Estimates from a network trained on simulations.

ML-r2SCAN with HSE06 band edges run on tetragonal Ca4 Ge1 P4 (No. 137), Ni_{Ca}, in the growth that favours it most (remark: further charges may be stable) finished: formation energy in the +1 charge state with the Fermi level at the valence band maximum = 1.86 eV
ML-r2SCAN with HSE06 band edges run on CaIn2O4 (Fd-3m), Sn on In's site, in the growth that favours it most (remark: further charges may be stable) finished: formation energy in the +1 charge state with the Fermi level at the valence band maximum = -2.79 eV
ML-r2SCAN+rVV10 with HSE06 band edges run on rhombohedral Dy1 K1 S2 (No. 166), H_{i}, in the growth that favours it most (remark: further charges may be stable) finished: formation energy in the +1 charge state with the Fermi level at the valence band maximum = 0.08 eV
ML-r2SCAN with HSE06 band edges run on cubic Bi1 Ir1 Se1 (No. 198), Cl_{Se}, in the growth that favours it most (remark: further charges may be stable) finished: formation energy in the +1 charge state with the Fermi level at the valence band maximum = 0.52 eV
ML-r2SCAN+rVV10 with HSE06 band edges run on orthorhombic Ga1 Na1 Te2 (No. 33), O_{Te}, in the growth that favours it most (remark: further charges may be stable) finished: formation energy in the +1 charge state with the Fermi level at the valence band maximum = 1.47 eV
ML-r2SCAN+rVV10 with HSE06 band edges run on tetragonal Ag1 Ca2 In1 Te4 (No. 121), Sn_{In}, in the growth that favours it most (remark: further charges may be stable) finished: formation energy in the +1 charge state with the Fermi level at the valence band maximum = -0.57 eV
ML-r2SCAN with HSE06 band edges run on cubic Lu1 O6 Sc3 (No. 206), v_{Sc}, in the growth that favours it most (remark: further charges may be stable) finished: formation energy in the +1 charge state with the Fermi level at the valence band maximum = 4.92 eV
ML-r2SCAN with HSE06 band edges run on rhombohedral F1 O1 Y1 (No. 166), H_{i}, in the growth that favours it most (remark: further charges may be stable) finished: formation energy in the +1 charge state with the Fermi level at the valence band maximum = -1.73 eV
ML-r2SCAN with HSE06 band edges run on wurtz-stannite Cu2MgSiSe4, Mg_{Cu}, in the growth that favours it most (remark: further charges may be stable) finished: formation energy in the +1 charge state with the Fermi level at the valence band maximum = -0.06 eV
ML-r2SCAN with HSE06 band edges run on monoclinic O4 Ta1 Y1 (No. 13), N_{O}, in the growth that favours it most (remark: further charges may be stable) finished: formation energy in the +1 charge state with the Fermi level at the valence band maximum = 0.54 eV
ML-r2SCAN+rVV10 with HSE06 band edges run on beta-ThCl4, H_{i}, in the growth that favours it most (remark: further charges may be stable) finished: formation energy in the +1 charge state with the Fermi level at the valence band maximum = -0.81 eV
ML-r2SCAN+rVV10 with HSE06 band edges run on tetragonal Ag1 Cd1 Cu1 Se4 Sn1 (No. 82), Ge_{Sn}, in the growth that favours it most (remark: further charges may be stable) finished: formation energy in the +1 charge state with the Fermi level at the valence band maximum = 0.61 eV
ML-r2SCAN+rVV10 with HSE06 band edges run on monoclinic As1 S2 (No. 4), C_{S}, in the growth that favours it most (remark: further charges may be stable) finished: formation energy in the +1 charge state with the Fermi level at the valence band maximum = 2.48 eV
ML-r2SCAN with HSE06 band edges run on DyPS4 (I41/acd), Tm on Dy's site, in the growth that favours it most (remark: further charges may be stable) finished: formation energy in the +1 charge state with the Fermi level at the valence band maximum = -0.11 eV
ML-r2SCAN with HSE06 band edges run on hexagonal Nb2 O9 Sr4 (No. 176), Fe_{Nb}, in the growth that favours it most (remark: further charges may be stable) finished: formation energy in the +1 charge state with the Fermi level at the valence band maximum = 0.10 eV
ML-r2SCAN+rVV10 with HSE06 band edges run on monoclinic Bi1 Sb3 Te6 (No. 6), Te_{i}, in the growth that favours it most (remark: further charges may be stable) finished: formation energy in the +1 charge state with the Fermi level at the valence band maximum = 1.88 eV
ML-r2SCAN+rVV10 with HSE06 band edges run on monoclinic Se2 Si1 (No. 14), P_{Si}, in the growth that favours it most (remark: further charges may be stable) finished: formation energy in the +1 charge state with the Fermi level at the valence band maximum = -0.77 eV
ML-r2SCAN+rVV10 with HSE06 band edges run on trigonal ordered Mg0.5Zn0.25Cd0.25Te0.5S0.5 (No. 156), v_{Te}, in the growth that favours it most (remark: further charges may be stable) finished: formation energy in the +1 charge state with the Fermi level at the valence band maximum = 1.23 eV
ML-r2SCAN with HSE06 band edges run on Ti2Ni2AlSb (I-42d), Si on Al's site, in the growth that favours it most (remark: further charges may be stable) finished: formation energy in the +1 charge state with the Fermi level at the valence band maximum = -0.21 eV
ML-r2SCAN+rVV10 with HSE06 band edges run on AgBi2S3Cl (P21/m), Bi vacancy, in the growth that favours it most (remark: further charges may be stable) finished: formation energy in the +1 charge state with the Fermi level at the valence band maximum = 1.36 eV
ML-r2SCAN with HSE06 band edges run on orthorhombic Al2 Ca2 O5 (No. 69), P_{O}, in the growth that favours it most (remark: further charges may be stable) finished: formation energy in the +1 charge state with the Fermi level at the valence band maximum = 1.59 eV
ML-r2SCAN with HSE06 band edges run on Ca2Si (Pnma), Y on Ca's site, in the growth that favours it most (remark: further charges may be stable) finished: formation energy in the +1 charge state with the Fermi level at the valence band maximum = -0.37 eV
ML-r2SCAN with HSE06 band edges run on triclinic Mo1 N3 Sr1 (No. 1), H_{i}, in the growth that favours it most (remark: further charges may be stable) finished: formation energy in the +1 charge state with the Fermi level at the valence band maximum = -0.22 eV
ML-r2SCAN with HSE06 band edges run on Ag2ZnGeSe4 (I-4), Ti on Ge's site, in the growth that favours it most (remark: further charges may be stable) finished: formation energy in the +1 charge state with the Fermi level at the valence band maximum = 1.01 eV
ML-r2SCAN with HSE06 band edges run on orthorhombic In1 O3 Sb1 (No. 33), H_{i}, in the growth that favours it most (remark: further charges may be stable) finished: formation energy in the +1 charge state with the Fermi level at the valence band maximum = -1.15 eV
ML-r2SCAN with HSE06 band edges run on monoclinic Bi1 Ru1 Se1 (No. 14), P_{Se}, in the growth that favours it most (remark: further charges may be stable) finished: formation energy in the +1 charge state with the Fermi level at the valence band maximum = 0.85 eV
ML-r2SCAN+rVV10 with HSE06 band edges run on monoclinic Ag2 S1 Sn1 Te3 Zn1 (No. 8), Pd_{Sn}, in the growth that favours it most (remark: further charges may be stable) finished: formation energy in the +1 charge state with the Fermi level at the valence band maximum = 1.91 eV
ML-r2SCAN with HSE06 band edges run on MgZn3S4 (I-42m), Li on Mg's site, in the growth that favours it most (remark: further charges may be stable) finished: formation energy in the +1 charge state with the Fermi level at the valence band maximum = 1.07 eV
ML-r2SCAN+rVV10 with HSE06 band edges run on triclinic Ge1 K3 P1 Se7 (No. 2), F_{Se}, in the growth that favours it most (remark: further charges may be stable) finished: formation energy in the +1 charge state with the Fermi level at the valence band maximum = -0.02 eV
ML-r2SCAN with HSE06 band edges run on tetragonal B1 Li1 O2 (No. 122), H_{i}, in the growth that favours it most (remark: further charges may be stable) finished: formation energy in the +1 charge state with the Fermi level at the valence band maximum = -1.69 eV
ML-r2SCAN with HSE06 band edges run on Mo2O4(P2O7) (Pnma), F on O's site, in the growth that favours it most (remark: further charges may be stable) finished: formation energy in the +1 charge state with the Fermi level at the valence band maximum = -2.26 eV
ML-r2SCAN with HSE06 band edges run on orthorhombic Ga1 La6 O10 P1 S3 (No. 42), v_{O}, in the growth that favours it most (remark: further charges may be stable) finished: formation energy in the +1 charge state with the Fermi level at the valence band maximum = 0.09 eV